| formula | space group | method | electronic dielectric constant |
|---|---|---|---|
| Ba2CaAsP | Cmc21 | ML-r2SCAN and r2SCAN+rVV10 | 7.27 |